Values estimated by a neural network for possibly hypothetical materials:

When I41/amd Sn(101) on I-42m Cu2CdSnTe4(101) is calculated with ML-r²SCAN+rVV10 (remark: this method failed a lab check), the interface separation energy is 0.8 J m-2.
When Na25PtTe13 (sodium platinum telluride) (Pmmm) is calculated with ML-r2SCAN, the compression modulus is 20 GPa.
We ran ML-r2SCAN on Ca2NbN3 (calcium niobium nitride) (Cmc2_1) (remark: without LO-TO splitting) and found that its highest phonon wavenumber at q = 0 (without LO–TO splitting) is 834 cm⁻¹.
When WN deposited on AlN (000-1) is calculated with ML-r²SCAN with HSE06 band edges (remark: this method failed a lab check), the n-type Schottky barrier is 2.8 eV.
We ran ML-r²SCAN+rVV10 on a 4H SiC (11-20)/ZnTe (100) junction (remark: this method failed a lab check) and found that its interface separation energy is 1.1 J m-2.
When the (110) surface of Na2Li2B2Te5 (Cmcm) (from the bulk band edges) is calculated with ML-r2SCAN, the E_vac − E_VBM is 4.9 eV.
When amorphous Se72W16P12 is calculated with ML-r2SCAN (remark: a learned potential made the glass), the εs is 11.
We ran ML-r²SCAN+rVV10 on a Re (0001)/Al-terminated AlB2 (10−14) stack (remark: this method failed a lab check) and found that its work of interfacial separation per unit area is 3.8 J m-2.
When a HfS3 (001)/t-HfO2 (100) junction is calculated with ML-r²SCAN+rVV10 (remark: this method failed a lab check), the interface separation energy is 0.5 J m-2.
When SiO2 (001) (I-42d)/Ge3N4 (10-10) is calculated with ML-r²SCAN+rVV10 with HSE06 band edges, the VBO (SiO2 − Ge3N4) is -2.3 eV.
When a TiO2 (100) (P4_2/mnm)/InSb (100) junction is calculated with ML-r²SCAN+rVV10 (remark: this method failed a lab check), the interface separation energy is 0.4 J m-2.
When O4PoTi (P2/c) is calculated with ML-r²SCANh (remark: without LO-TO splitting), the highest phonon wavenumber at q = 0 (without LO–TO splitting) is 744 cm⁻¹.
When Cs3MnV2S6 (C2/m) is calculated with ML-r2SCAN, the E_f is -1.3 eV per atom.
We ran ML-r²SCAN+rVV10 on BPS4 (I222) (absolute temperature 300 K) and found that its phonon thermal conductivity of the isotopically pure crystal is 12 W m⁻¹ K⁻¹.
We ran ML-r²SCAN+rVV10 on Nb(110) on LaInO3(100) (orthorhombic perovskite structure) (remark: this method failed a lab check) and found that its work of interfacial separation per unit area is 3.1 J m-2.
We ran ML-r²SCAN on a learned potential's paths on silver vacancy diffusion in AgInS (silver indium sulfide) (Pnma) (ion charge: 1, path: the easiest) and found that its Em is 0.2 eV.